formula	theory	remark	CBO (Sr0.7Ge0.3O1.3 relative to Ge) [eV]
a-Sr0.7Ge0.3O1.3 on Ge	ML-r2SCAN with hybrid band edges	a learned potential made the glass; this method failed a lab check	2.0